Q: What does ML-r²SCAN+rVV10 with HSE06 band edges give for a cubic CdF2(110)/tetragonal RbN3(001) heterostructure?
A: The valence-band offset (CdF2 minus RbN3) is -3.00 eV.

Task: estimate the ML model of a learned potential result for non-crystalline Te0.4Se0.37Sb0.17Si0.06.
Answer: mass density (ρ) 5.10 g/cm³

Task: estimate the ML-DD-RSH-CAM result for a S antisite on the Ag site in BiAgRa2P4S12 (P-1, No. 2) (remark: further charges may be stable).
Answer: (+/0) donor level above the valence band 1.17 eV

Q: What does ML-r²SCAN+rVV10 give for non-crystalline La0.72Ga0.28Ox (remark: a learned potential made the glass)?
A: The mass density (ρ) is 5.98 g/cm³.

Task: estimate the ML-r²SCAN result for a (10-10)-oriented TlPdAc surface (P-62m, No. 189).
Answer: DFT-r2SCAN adsorption energy of atomic oxygen -2.24 eV

Task: estimate the ML-r²SCAN+rVV10 result for the (010) surface of Hg2Cd2ZnTe5 (Cm).
Answer: ionization potential 5.35 eV

Q: What does ML-r²SCAN+rVV10 give for orthorhombic BiTaO4(010) on a cubic SrPd2(111) substrate (remark: this method failed a lab check)?
A: The interface separation energy is 2.34 J m⁻².

Q: What does ML-HSE06 with spin-orbit coupling give for Al3GaSb2As2 (C2, No. 5)?
A: The predicted VBM–CBM gap is 1.48 eV.

Q: What does ML-r²SCAN give for a Ta3B4/ZnS(001) stack?
A: The interface energy per unit area is 1.48 J m⁻².

Task: estimate the ML-r²SCAN result for a RuSb/GaP(110) stack.
Answer: interface energy per unit area 0.68 J m⁻²

Task: estimate the ML-HSE result for PuTl2KBr6 (P2_1/c, No. 14).
Answer: predicted VBM–CBM gap 3.51 eV

Q: What does ML-r²SCAN+rVV10 give for cubic LiF(100) on a tetragonal Ag2ZnSnS4(001) substrate (remark: this method failed a lab check)?
A: The interface separation energy is 0.33 J m⁻².

Task: estimate the ML-r²SCAN+rVV10 result for tetragonal In(101) on a cubic Ag3PO4(100) substrate (remark: this method failed a lab check).
Answer: interface separation energy 1.49 J m⁻²

Task: estimate the ML-r²SCAN+rVV10 with HSE06 band edges result for 1L-WSi2N4 in contact with PdBi2 (remark: this method failed a lab check).
Answer: n-type SBH 0.69 eV

Q: What does ML-r²SCAN+rVV10 give for AgCsSiSe3 (Cmcm, No. 63)?
A: The hole eff. mass is 1.06 m_e.

Task: estimate the ML-r²SCAN result for non-crystalline magnesium aluminum boron oxynitride (Al/(Mg+Al+B) = 0.3, B/(Mg+Al+B) = 0.09, N/(N+O) = 0.22) (remark: a learned potential made the glass).
Answer: dielectric constant κ (static) 9.4